Surrogate-model predictions

tin monoxide (P4/nmm, tetragonal), interstitial chromium diffusion, tetragonal, q=0 by ML-predicted r2SCAN -> migration barrier 0.89 eV
indium phosphide, interstitial chromium diffusion, q=+3 by estimated HSE06 -> migration barrier 1.51 eV